AgAl5S8 (space group C2), (001) surface by ML-r2SCAN+rVV10 → ionization energy 5.64 eV
CaTa2Nb2Cu6Ir6(0001) (space group P-3m1, trigonal) by ML-RPBE → energy of oxygen adsorption with the revised Perdew–Burke–Ernzerhof (RPBE) functional 0.11 eV
amorphous Ge18Te7Se45S30 (at.%) by ML-r2SCAN+rVV10 (remark: a learned potential made the glass) → density 3.71 g/cm3
amorphous Hf42Te33Ti25 oxide by ML-r2SCAN+rVV10 (remark: a learned potential made the glass) → density 6.59 g/cm3
Ac3La2Rh5W5O30(10-2) (space group P-1, triclinic) by an ML model of the study of adsorption in HSE06 (starting from r2SCAN's structures) → adsorption energy E_ads of NH3 calculated with the HSE06 hybrid functional -1.83 eV
amorphous (GeO2)0.753(ZnO)0.155(HfO2)0.062(In2O3)0.031 by ML-r2SCAN+rVV10 (remark: a learned potential made the glass) → density 4.70 g/cm3
Mg3Se3Al2 (space group Cmcm), (010) surface by ML-r2SCAN meta-GGA → adsorption energy of CO calculated with the r²SCAN functional -0.62 eV
amorphous SiO2/HfO2 stack with an oxide layer whose cations are 75% molybdenum and 25% barium by ML-r2SCAN meta-GGA (remark: a learned potential made the glass; this method failed a lab check; the HfO2 is largely crystalline) → threshold-voltage change (ΔV_TH) -0.675 V
Ca5Ga2Fe2SbP (space group I4/mcm) by ML-r2SCAN meta-GGA → bulk modulus K 48.4 GPa
amorphous Si0.84In0.16O0.731N0.792 by ML-r2SCAN meta-GGA (remark: a learned potential made the glass) → ε(0) 8.3
Ag2BiScTe4 (space group P2/m) by ML-r2SCAN+rVV10 → m_h 0.224 m₀
Ca3Y6Mg2Zn (space group Pm-3m) by ML-r2SCAN meta-GGA → predicted energy gap 0.00 eV
ZnMnAl4Se8 (space group C2/m), (31-1) surface by ML-r2SCAN meta-GGA → γ_surf 0.41 J/m2
Ba2Ca3DyP9 (space group P-1) by ML-r2SCAN meta-GGA (remark: without LO-TO splitting) → highest phonon wavenumber at q = 0 (without LO–TO splitting) 452 cm^-1
Cr3Ge on cadmium selenide (000-1) by ML-r2SCAN meta-GGA → γ_int 1.40 J/m2
a-Y0.6Hf0.4O1.7 deposited on SiGe3 by ML-r2SCAN with hybrid band edges (remark: a learned potential made the glass; this method failed a lab check) → ΔE_c (Y0.6Hf0.4O1.7 minus SiGe3) 2.37 eV